Crystal & Space group & Case & Functional & Formation energy of a close antisite pair [eV] \\
\hline
rhombohedral Sr3SbO6 & R-3, #148 & pair of Sr_Sb and Sb_Sr antisite defects, charge: 0 & ML-DFT (r2SCAN) & 2.3 \\
monoclinic Nb2TeAsO10 & C2, #5 & pair of Nb_Te and Te_Nb antisite defects, charge: 0 & ML-DFT (r2SCAN) & 1.0 \\
orthorhombic indium bismuth phosphide (In4BiP3) & Amm2, #38 & pair of Bi_In and In_Bi antisite defects, charge: 0 & ML-r2SCAN+rVV10 & 1.0 \\
monoclinic Y2NiB4O10 & P2_1/c, #14 & pair of Ni_B and B_Ni antisite defects, charge: 0 & ML-r2SCAN+U & 2.2 \\
monoclinic aluminum vanadium oxide (Al2V4O13) & P2_1/c, #14 & Al–V exchange defect, charge: 0 & ML-r2SCAN+U & 1.5 \\
tetragonal nickel mercury oxide (Ni4HgO5) & I4/m, #87 & pair of Hg_Ni and Ni_Hg antisite defects, charge: 0 & ML-DFT (r2SCAN) & 1.1 \\
hexagonal beryllium sulfide (BeS) & P6_3mc, #186 & pair of Be_S and S_Be antisite defects, charge: 0 & ML-r2SCAN+rVV10 & 10.2 \\
cubic lithium calcium magnesium phosphide (Li8CaMg7P8) & F-43m, #216 & pair of Mg_Li and Li_Mg antisite defects, charge: 0 & ML-r2SCAN+rVV10 & 0.3 \\